Machine-learning estimates, not calculations

Calculations on the rhombohedral Bi(0001)/orthorhombic SnS(100) interface with surrogate r2SCAN+rVV10 (remark: this method failed a lab check: work of separation) yield a work of separation of 0.35 J/m². With surrogate r2SCAN+rVV10, we obtain for F-43m BP(110) on Pnma BaSi2O5(100) a work of separation of 0.3 J/m².